crystal & space group & theory & ρ(300 K) [μΩ·cm] \\
\hline
Hf₃ZrIr₄ & I4₁md, tetragonal & ML-r²SCAN & 22.4 \\
TaSi3 & Pm-3m & ML-PBEsol+SOC & 11.6 \\
Y₂GeB₂ & P1̄, triclinic & ML-r²SCAN & 53 \\
Zr₃V₆Cu₄Sb₂Te₁₆ & C2/m, monoclinic & ML-PBEsol & 187 \\
La₂SbTe & R3̄m, rhombohedral & ML-PBEsol & 22.5 \\
LaRh6SiSe3 & Pm & ML-PBEsol & 118 \\
Ho₄FeRu₃N₁₆ & R3m, rhombohedral & ML-PBEsol & 106 \\
Ti₂₅N₂₆ & P3m1, trigonal & ML-PBEsol & 39.9 \\
Ta₂Se₃S₃ & Cmcm, orthorhombic & ML-PBEsol+SOC & 59 \\
VTiSi & Pnma, orthorhombic & ML-PBEsol & 39.3 \\
BaPt₂Sn₂ & I4/mmm, tetragonal & ML-r²SCAN & 35.2 \\
Sr₂CaGe₂N₂ & P2₁/m, monoclinic & ML-r²SCAN & 32.9 \\
ScZr₃Fe & Pnma, orthorhombic & ML-r²SCAN & 149 \\
SrAlSi₂ & P3̄m1, trigonal & ML-PBEsol & 38.1 \\
TbZr2Al3Pd3Au8 & Pmmn & ML-r²SCAN & 38.7 \\
Sc₂PN & P6₃/mmc, hexagonal & ML-r²SCAN & 32.9 \\